These calculated values have been blurred a little, so none is exact.

At the approximate HSE06 hybrid DFT level, the metastable transition level below conduction band (0/-1) for the point defect O_N in zincblende boron nitride is 0.6 eV.
Going by approximate r2SCAN+rVV10 with HSE06 band edges, the conduction offset (film less substrate) for the Si(111)/Mg2Ge(111) interface should be about 0.1 eV.
The segregation energy at the deepest site that approximate r2SCAN meta-GGA assigns to Ta solute in Co at 700 K is about -1.3 eV.
For reference, the approximate HSE06 hybrid DFT metastable transition level above valence band (-2/-3) for the point defect V_La in A-lanthana is 0.98 eV.
Modelling a film of CuAu(101) on Si3N4(0001) (α-silicon nitride structure) (remark: this method failed its lab check) with approximate r2SCAN+rVV10, one finds that the work of separation is 0.8 J/m².
With the approximate r2SCAN (Ansatz, on a learned potential's structure, grain ang: 11.5, mesh ang: 24, relaxed ang: 8.5) functional, the segregation energy per defect for a Σ13(134) grain boundary in Ir with C in hole 3 and F for its roomy atom and N for its tight atom works out to about -1.55 eV.
What does approximate r2SCAN meta-GGA give for the segregation energy (from the interior of InP) of Ge incorporated on Al or In sites at the In0.5Al0.5As/InP(001) heterojunction interface (incorporated dose: 0.72x10^14 at/cm2)? about -0.1 eV.
Based on approximate HSE06 hybrid DFT, the binding energy (positive if they attract) (between neutral defects) for the P_N–Mg_Ga complex in gallium(III) nitride (remark: Mg_Ga–P_N can rearrange into a lower defect) is estimated at 0.4 eV.
Next is Pb2O3(100) on top of CdZnTe2(100) [zincblende (110)], where approximate r2SCAN+rVV10 puts the work of separation at 0.03 J/m².
If you need the conduction offset (film less substrate) for the Bi2GeTe4(0001)/PbCl2(001) interface, approximate r2SCAN+rVV10 with HSE06 band edges gives -2.21 eV.
For a system consisting of the Zr_Sc–Mg_Sc complex in C-type scandia, the approximate HSE06 hybrid DFT transition level above valence band (0/-2) is 5.1 eV.
Q: What is the approximate r2SCAN+rVV10 with HSE06 band edges electron barrier for a film of V(110) on CeO2(111) (fluorite structure)? A: 0.75 eV.
Turning to migration of the Be interstitial in ordered ferroelectric Hf0.5Zr0.5O2 (Pc, charge state +2), the approximate r2SCAN meta-GGA migration barrier (along [1 0 0]) amounts to 1.18 eV.
The approximate r2SCAN+rVV10 with HSE06 band edges number for the electron barrier from the lower sheet into the upper of a PtTeSe/WTeSe heterobilayer is about -0.51 eV.
For the valence offset (film less substrate) of Fm-3m PbF2(110) on Fd-3m Co3O4(110), approximate r2SCAN+rVV10 with HSE06 band edges yields about -0.72 eV.
The approximate r2SCAN meta-GGA number for the segregation energy (from the interior of GaAs) of C substituting for As at the AlAs/GaAs(001) heterointerface (incorporated dose: 1.56x10^14 at/cm2) is about -0.54 eV.
As for the Ta_Zr–Si_Zr complex in monoclinic zirconium dioxide (P2_1/c), the binding energy (positive if they attract) (between neutral defects) with approximate HSE06 hybrid DFT comes out at about 1.06 eV.
Approximate PBE0 puts the transition level above valence band (0/-2) for Mg on Al's site next to Mg on Al's site in rhombohedral LaAlO3 (R-3c) (remark: the host may rearrange around Mg_Al–Mg_Al(0)) at 0.81 eV.
